non-crystalline Si0.59Ti0.27Nb0.14O2.07 was studied in ML-DFT-r2SCAN (remark: a learned potential made the glass), where its static dielectric constant equals 7.7. non-crystalline Hf0.67Nb0.33O2.165 was studied in ML-DFT-r2SCAN (remark: a learned potential made the glass), where its static dielectric constant equals 20.3. Within ML-DFT-r2SCAN, non-crystalline Ge14In10Se76 (remark: a learned potential made the glass) is found to have a static dielectric constant of 10.7. Within ML-DFT-r2SCAN, amorphous Si48Y30Li22 oxide (remark: a learned potential made the glass) is found to have a static dielectric constant of 9.1. non-crystalline Ge33Sb11Te56 was studied in ML-DFT-r2SCAN (remark: a learned potential made the glass), where its static dielectric constant equals 37.4. Within ML-DFT-r2SCAN, non-crystalline La0.65Al0.18Bi0.17O1.5 (remark: a learned potential made the glass) is found to have a static dielectric constant of 22.8. Within ML-DFT-r2SCAN, amorphous Hf69Ba21Sb10 oxide (remark: a learned potential made the glass) is found to have a static dielectric constant of 16.3. amorphous In65Sn31Zn4 oxide was studied in ML-DFT-r2SCAN (remark: a learned potential made the glass), where its static dielectric constant equals 15.8.